Estimated by a model fitted to DFT

Within ML-HSE06, the 1NN complex of C at a site normally held by O with In on the Zr sublattice in monoclinic ZrO2 (remark: shallow levels aren't counted) is found to have a charge transition level (+1/0) below the conduction band minimum of 2 eV.
Re on C's site next to interstitial N in 4H-SiC (P63mc) was studied in surrogate HSE06, where its Fermi-level-dependent binding energy at mid-gap equals 1.83 eV.
A complex of substitutional molybdenum on the hafnium sublattice and the hafnium vacancy in ferroelectric orthorhombic HfO2 was studied in ML-HSE06, where its binding energy evaluated at the conduction band's bottom equals -1.85 eV.
Within ML-predicted HSE06, iodine substituting for oxygen paired with a Zn_Al substitution in α-Al2O3 (R-3c) is found to have a fixed-charge binding energy (q = +1) of 1.5 eV.
The nearest-neighbour pair of P at a site normally held by C and interstitial Co in diamond was studied in ML-HSE06 (remark: shallow levels aren't counted), where its thermodynamic 0/-1 level above the valence band equals 5.11 eV.
Within ML-estimated HSE06, one Cl atom in place of a host Si atom in the first coordination shell of the F_i defect in silicon (remark: shallow levels aren't counted) is found to have a +2/+1 level relative to the VBM of 0.81 eV.
K occupying one Ga site directly beside one Na atom in place of a host Ga atom in wurtzite GaN was studied in ML-estimated HSE06, where its fixed-charge binding energy (q = -4) equals -1.45 eV.
A single O interstitial directly beside an interstitial H atom in w-AlN was studied in ML-predicted HSE06, where its binding energy in the neutral charge state equals 2.04 eV.